Estimated by a model fitted to DFT

## Pm-3m ZrRu(100) on I-4 BPO4(100)
ML-r²SCAN+rVV10 results
remark: this method failed a lab check: work of separation
work of separation: 1.6 J/m²

## P63/mmc Mg(0001) on I-42d CuAlS2(101)
ML-r²SCAN+rVV10 results
remark: this method failed a lab check: work of separation
work of separation: 0.74 J/m²